Values estimated by a neural network for possibly hypothetical materials (not first-principles results):

We ran ML-DFT (r2SCAN) on Fe2V2Mg2CaK2O12 (P1) and found that its Debye temperature (Θ_D) is 469 K.
When C16H12Ta3N2O16 (P-1) is calculated with ML-r2SCAN+rVV10, the Debye temperature (Θ_D) is 301 K.
We ran ML-DFT (r2SCAN) on ZnTi5As2 (I4/mcm) and found that its Debye temperature (Θ_D) is 487 K.
When C8H6O6Sn (P-1) is calculated with ML-r2SCAN+rVV10, the Debye temperature (Θ_D) is 322 K.
We ran ML-r2SCAN+rVV10 on K3InSe3 (P21/c) and found that its Debye temperature (Θ_D) is 155 K.
We ran ML-DFT (r2SCAN) on Ga4Au3AgSr2 (P-4m2) and found that its Debye temperature (Θ_D) is 202 K.
We ran ML-DFT (r2SCAN) on Ni2Mg (I4/mmm) and found that its Debye temperature (Θ_D) is 455 K.
We ran ML-DFT (r2SCAN) on Sc3RhAl3Si2 (P-62m) and found that its Debye temperature (Θ_D) is 595 K.
When RhAu4 (I4/m) is calculated with ML-DFT (r2SCAN), the Debye temperature (Θ_D) is 174 K.
We ran ML-r2SCAN+rVV10 on ReWNbS6 (P2_1/m) and found that its Debye temperature (Θ_D) is 292 K.
We ran ML-r2SCAN+rVV10 on CH6CaN2O10I2 (P-1) and found that its Debye temperature (Θ_D) is 276 K.
We ran ML-DFT (r2SCAN) on AlTl2InS6 (C2/c) and found that its Debye temperature (Θ_D) is 202 K.
We ran ML-DFT (r2SCAN) on Ir2Sm3Ge2 (Cmcm) and found that its Debye temperature (Θ_D) is 258 K.
When Mn4Zr3Ge4 (Immm) is calculated with ML-DFT (r2SCAN), the Debye temperature (Θ_D) is 427 K.
We ran ML-DFT (r2SCAN) on Au5Rh5Sn6Al9 (P4/mmm) and found that its Debye temperature (Θ_D) is 274 K.
We ran ML-DFT (r2SCAN) on AsSeS (P21) and found that its Debye temperature (Θ_D) is 147 K.